ML-DFT-r2SCAN gives orthorhombic InAl4N7 in #31 (for T = 300 K) a median free path (heat carriers) of 108 nm.